Machine-learning estimates, not calculations

We ran ML-HSE06 on gallium replacing silicon paired with copper at an interstitial site in 4H-SiC and found that its pair binding energy for neutral defects (> 0 is attractive) is 3.3 eV. When Na on Hf's site next to interstitial Fe in monoclinic HfO2 (space group P21/c) is calculated with ML-HSE06, the pair binding energy for Na<sub>Hf</sub><sup>-1</sup> + Fe<sub>i</sub><sup>+3</sup> -> (Na<sub>Hf</sub>–Fe<sub>i</sub>)<sup>+2</sup> (> 0 is attractive) is 2.12 eV. When silicon replacing zirconium paired with zinc replacing hafnium in HfZrO<sub>4</sub> (space group Pc, No. 7) (an ordered alloy) is calculated with surrogate HSE06, the pair binding energy for Si<sub>Zr</sub><sup>+1</sup> + Zn<sub>Hf</sub><sup>-1</sup> -> (Si<sub>Zr</sub>–Zn<sub>Hf</sub>)<sup>0</sup> (> 0 is attractive) is 1 eV. We ran ML-HSE06 on oxygen replacing nitrogen paired with yttrium replacing boron in c-BN and found that its pair binding energy for O<sub>N</sub><sup>-1</sup> + Y<sub>B</sub><sup>0</sup> -> (O<sub>N</sub>–Y<sub>B</sub>)<sup>-1</sup> (> 0 is attractive) is 2.51 eV. We ran estimated HSE06 on silicon replacing indium paired with carbon at an interstitial site in bixbyite In<sub>2</sub>O<sub>3</sub> (space group Ia-3, No. 206) and found that its pair binding energy for Si<sub>In</sub><sup>+1</sup> + C<sub>i</sub><sup>+2</sup> -> (Si<sub>In</sub>–C<sub>i</sub>)<sup>+3</sup> (> 0 is attractive) is 1.27 eV. When nitrogen replacing oxygen paired with vanadium at an interstitial site in corundum (Al<sub>2</sub>O<sub>3</sub>) is calculated with surrogate HSE06, the pair binding energy for N<sub>O</sub><sup>+1</sup> + vanadium<sub>i</sub><sup>+3</sup> -> (N<sub>O</sub>–vanadium<sub>i</sub>)<sup>+4</sup> (> 0 is attractive) is -0.26 eV. When a substitutional fluorine atom paired with chlorine at an interstitial site in Si-I is calculated with ML-HSE06, the pair binding energy for neutral defects (> 0 is attractive) is 2.9 eV. We ran ML-predicted HSE06 on silver replacing gallium paired with hafnium replacing gallium in hexagonal GaN and found that its pair binding energy for Ag<sub>Ga</sub><sup>-2</sup> + Hf<sub>Ga</sub><sup>+1</sup> -> (Ag<sub>Ga</sub>–Hf<sub>Ga</sub>)<sup>-1</sup> (> 0 is attractive) is 1.07 eV. When aluminum replacing germanium paired with calcium replacing germanium in hexagonal GeO<sub>2</sub> is calculated with ML-predicted HSE06, the pair binding energy for neutral defects (> 0 is attractive) is 1.51 eV. We ran estimated HSE06 on C on O's site next to Ti on La's site in hexagonal La2O3 (space group P-3m1) and found that its pair binding energy for C<sub>O</sub><sup>+4</sup> + Ti<sub>La</sub><sup>+1</sup> -> (C<sub>O</sub>–Ti<sub>La</sub>)<sup>+5</sup> (> 0 is attractive) is 1.02 eV. When fluorine at an interstitial site paired with sodium at an interstitial site in α-quartz SiO<sub>2</sub> (space group P3<sub>2</sub>21, No. 154) is calculated with surrogate HSE06, the pair binding energy for F<sub>i</sub><sup>0</sup> + Na<sub>i</sub><sup>+1</sup> -> (F<sub>i</sub>–Na<sub>i</sub>)<sup>+1</sup> (> 0 is attractive) is 0.25 eV.